# Properties predicted by machine learning for real and hypothetical materials

Calculations on RaMgF4 (Cmc21) with ML-r2SCAN yield a bulk modulus B of 61 GPa.
Calculations on B26H22LiN4O10 (P-1) with ML-r²SCAN+rVV10 yield a bulk modulus B of 18.3 GPa.
With ML-r2SCAN, we obtain for KAgP2S6 (#4) a bulk modulus B of 17.8 GPa.
Calculations on CsYbCoO3 (cesium ytterbium cobalt oxide) (#63) with ML-r²SCAN+U yield a bulk modulus B of 61 GPa.
Calculations on AgCdHgAlS4 (#123) with ML-r²SCAN+rVV10 yield a bulk modulus B of 67 GPa.
Calculations on LaMg9Al11Ga6Ag (#1) with ML-r2SCAN yield a bulk modulus B of 63 GPa.
With ML-PBEsol, we obtain for CsMg2Au4 (P4/mmm) a bulk modulus B of 38.6 GPa.
Calculations on Ni4Cu13Al3 (Imm2) with ML-r2SCAN yield a bulk modulus B of 167 GPa.